Surrogate-model predictions

With estimated r2SCAN+rVV10, we obtain for a Ti₂GaN(0001) (P6₃/mmc)/As₂Te₃(100) (C2/m) junction (remark: this method failed a lab check: work of separation) a work of separation of 3.17 J/m².
With estimated r2SCAN+rVV10, we obtain for Pm-3m Pd3Sn(110) on P4/mmm NbIr(101) a work of separation of 3.57 J/m².
Calculations on a Ta₂C(0001) (P3̄m1)/Na₂PtO₂(010) (Immm) junction with estimated r2SCAN+rVV10 (remark: this method failed a lab check: work of separation) yield a work of separation of 1.99 J/m².
Calculations on a PtSi(011) (Pnma)/Li(100) (Im3̄m) junction with estimated r2SCAN+rVV10 yield a work of separation of 2.22 J/m².
With estimated r2SCAN+rVV10, we obtain for Al3Sc(111) on MgO(001) (rock salt structure) (remark: this method failed a lab check: a work of adhesion's change between two substrates) a work of separation of 0.67 J/m².
With estimated r2SCAN+rVV10, we obtain for Cmcm Fe3Al2Si4(001) on P63/mmc ScTe(10-10) a work of separation of 1.32 J/m².
With estimated r2SCAN+rVV10, we obtain for a TaSi₂(0001) (P6₄22)/BaZnOS(011) (Cmcm) junction (remark: this method failed a lab check: work of separation) a work of separation of 1.27 J/m².
With estimated r2SCAN+rVV10, we obtain for a NiCl₂(0001) (R3̄m)/CrI₃(0001) (R3̄) junction a work of separation of 0.3 J/m².
With estimated r2SCAN+rVV10, we obtain for a FePt(101) (P4/mmm)/Mo₃B₂(100) (P4/mbm) junction a work of separation of 4.19 J/m².
Calculations on Au(111) on NiGe(111) (MnP structure) with estimated r2SCAN+rVV10 (remark: this method has passed no lab check, and failed one on pairs that react) yield a work of separation of 2.18 J/m².
With estimated r2SCAN+rVV10, we obtain for a Ca₂Si(100) (Pnma)/B(101̄1) (R3̄m) junction a work of separation of 2.7 J/m².
Calculations on Pm-3n Mo3Ga(100) on Pnma Co2Si(001) with estimated r2SCAN+rVV10 yield a work of separation of 4.39 J/m².
Calculations on a LaRh₂(100) (Fd3̄m)/CdS(100) (F4̄3m) junction with estimated r2SCAN+rVV10 (remark: this method failed a lab check: work of separation) yield a work of separation of 1.96 J/m².
Calculations on I41md TaAs(101) on P42/mnm MgSb2O6(001) with estimated r2SCAN+rVV10 (remark: this method failed a lab check: work of separation) yield a work of separation of 2.82 J/m².
Calculations on a Nb₅N₆(101̄0) (P6₃/mcm)/GeAsSe(001) (Pnna) junction with estimated r2SCAN+rVV10 (remark: this method failed a lab check: work of separation) yield a work of separation of 1.66 J/m².
Calculations on Cmcm BaPdS2(010) on P-6m2 GaSe(0001) with estimated r2SCAN+rVV10 yield a work of separation of 0.35 J/m².